{"compound": "Y0.6Er0.4O1.5–InSb interface", "method": "ML-r2SCAN with hybrid band edges", "remark": "a learned potential made the glass; this method failed a lab check; 4f levels left out", "electron tunneling barrier [eV]": 3.0}
{"compound": "amorphous Y0.8Zn0.2O1.4 on GaN", "method": "ML-r2SCAN with hybrid band edges", "remark": "a learned potential made the glass; this method failed a lab check", "electron tunneling barrier [eV]": 1.0}
{"compound": "Ti0.8Al0.2O1.9–4H-SiC interface", "method": "ML-r2SCAN with hybrid band edges", "remark": "a learned potential made the glass; this method failed a lab check", "electron tunneling barrier [eV]": -0.3}
{"compound": "Ca2Al2O5–Ga2AsSb interface", "method": "ML-r2SCAN with hybrid band edges", "remark": "a learned potential made the glass; this method failed a lab check", "electron tunneling barrier [eV]": 2.5}
{"compound": "amorphous Ti0.6Tb0.4O1.8 on GaSb", "method": "ML-r2SCAN with hybrid band edges", "remark": "a learned potential made the glass; this method failed a lab check; 4f levels left out", "electron tunneling barrier [eV]": 1.3}
{"compound": "Al2Mg2O5–3C-SiC interface", "method": "ML-r2SCAN with hybrid band edges", "remark": "a learned potential made the glass; this method failed a lab check", "electron tunneling barrier [eV]": 2.8}
{"compound": "amorphous Y0.8Ta0.2O1.7 on 4H-SiC", "method": "ML-r2SCAN with hybrid band edges", "remark": "a learned potential made the glass; this method failed a lab check", "electron tunneling barrier [eV]": 0.2}
{"compound": "Sm2O3–Ga2AsP interface", "method": "ML-r2SCAN with hybrid band edges", "remark": "a learned potential made the glass; this method failed a lab check; 4f levels left out", "electron tunneling barrier [eV]": 1.2}
{"compound": "Ti0.6Hf0.4O2–GaN interface", "method": "ML-r2SCAN with hybrid band edges", "remark": "a learned potential made the glass; this method failed a lab check", "electron tunneling barrier [eV]": 0.9}
{"compound": "Y0.6Be0.4O1.3–4H-SiC interface", "method": "ML-r2SCAN with hybrid band edges", "remark": "a learned potential made the glass; this method failed a lab check", "electron tunneling barrier [eV]": 0.6}
{"compound": "Si0.8Sc0.2O1.38N0.35–GaN interface", "method": "ML-r2SCAN with hybrid band edges", "remark": "a learned potential made the glass; this method failed a lab check", "electron tunneling barrier [eV]": 3.2}
{"compound": "Si0.9Y0.1O1.95–InAs interface", "method": "ML-r2SCAN with hybrid band edges", "remark": "a learned potential made the glass; this method failed a lab check", "electron tunneling barrier [eV]": 5.0}
{"compound": "BeO0.73N0.18–InP interface", "method": "ML-r2SCAN with hybrid band edges", "remark": "a learned potential made the glass; this method failed a lab check", "electron tunneling barrier [eV]": 3.7}
{"compound": "Ga0.9La0.1O1.5–4H-SiC interface", "method": "ML-r2SCAN with hybrid band edges", "remark": "a learned potential made the glass; this method failed a lab check", "electron tunneling barrier [eV]": -0.8}
{"compound": "amorphous Si0.8B0.2O1.63N0.18 on Ge", "method": "ML-r2SCAN with hybrid band edges", "remark": "a learned potential made the glass; this method failed a lab check", "electron tunneling barrier [eV]": 4.4}
{"compound": "GaNdO3–In2AsP interface", "method": "ML-r2SCAN with hybrid band edges", "remark": "a learned potential made the glass; this method failed a lab check; 4f levels left out", "electron tunneling barrier [eV]": 2.2}
{"compound": "Ge0.7Er0.3O1.85–MoS2 monolayer interface", "method": "ML-r2SCAN with hybrid band edges", "remark": "a learned potential made the glass; this method failed a lab check; 4f levels left out", "electron tunneling barrier [eV]": 1.2}
{"compound": "Nd0.7Dy0.3O1.5–GaN interface", "method": "ML-r2SCAN with hybrid band edges", "remark": "a learned potential made the glass; this method failed a lab check; 4f levels left out", "electron tunneling barrier [eV]": 1.3}
{"compound": "B0.6Hf0.4O1.46N0.16–GaN interface", "method": "ML-r2SCAN with hybrid band edges", "remark": "a learned potential made the glass; this method failed a lab check", "electron tunneling barrier [eV]": 2.9}
{"compound": "Zr0.8Nd0.2O1.9–GaN interface", "method": "ML-r2SCAN with hybrid band edges", "remark": "a learned potential made the glass; this method failed a lab check; 4f levels left out", "electron tunneling barrier [eV]": 1.4}
{"compound": "Si0.9Lu0.1S1.95–GaN interface", "method": "ML-r2SCAN with hybrid band edges", "remark": "a learned potential made the glass; this method failed a lab check", "electron tunneling barrier [eV]": 2.3}
{"compound": "amorphous La1O1.71Ba0.19 on monolayer MoS2", "method": "ML-r2SCAN with hybrid band edges", "remark": "a learned potential made the glass; this method failed a lab check", "electron tunneling barrier [eV]": 3.7}
{"compound": "Al0.5Ta0.5O1.22N0.52–4H-SiC interface", "method": "ML-r2SCAN with hybrid band edges", "remark": "a learned potential made the glass; this method failed a lab check", "electron tunneling barrier [eV]": -0.1}
{"compound": "MgO–WS2 monolayer interface", "method": "ML-r2SCAN with hybrid band edges", "remark": "a learned potential made the glass; this method failed a lab check", "electron tunneling barrier [eV]": 2.6}
{"compound": "Sc0.8Ho0.2O1.09N0.27–InAs interface", "method": "ML-r2SCAN with hybrid band edges", "remark": "a learned potential made the glass; this method failed a lab check; 4f levels left out", "electron tunneling barrier [eV]": 2.9}
{"compound": "ScPO4–GaN interface", "method": "ML-r2SCAN with hybrid band edges", "remark": "a learned potential made the glass; this method failed a lab check", "electron tunneling barrier [eV]": 3.4}
{"compound": "Sc0.6Ga0.4O1.5–GaAs interface", "method": "ML-r2SCAN with hybrid band edges", "remark": "a learned potential made the glass; this method failed a lab check", "electron tunneling barrier [eV]": 1.4}
{"compound": "amorphous Ba0.7Si0.3O0.95N0.24 on GaN", "method": "ML-r2SCAN with hybrid band edges", "remark": "a learned potential made the glass; this method failed a lab check", "electron tunneling barrier [eV]": 1.0}
{"compound": "Zr0.8Mg0.2O1.8–4H-SiC interface", "method": "ML-r2SCAN with hybrid band edges", "remark": "a learned potential made the glass; this method failed a lab check", "electron tunneling barrier [eV]": 0.4}
{"compound": "Al0.9Tm0.1O1.5–SiGe interface", "method": "ML-r2SCAN with hybrid band edges", "remark": "a learned potential made the glass; this method failed a lab check; 4f levels left out", "electron tunneling barrier [eV]": 2.1}
{"compound": "La0.8Y0.2O1.09P0.27–4H-SiC interface", "method": "ML-r2SCAN with hybrid band edges", "remark": "a learned potential made the glass; this method failed a lab check", "electron tunneling barrier [eV]": 0.0}
{"compound": "amorphous Si0.8Ta0.2O2.1 on SiGe3", "method": "ML-r2SCAN with hybrid band edges", "remark": "a learned potential made the glass; this method failed a lab check", "electron tunneling barrier [eV]": 2.7}